Approximate values from a learned model for known or invented materials:

Mg2IrPd (P4/mmm) by ML-r2SCAN meta-GGA => plasma frequency 5.85 eV
triclinic B20 H22 N2 O1 (P1) by ML-r²SCAN+rVV10 => mean electron mass 6.6 m_e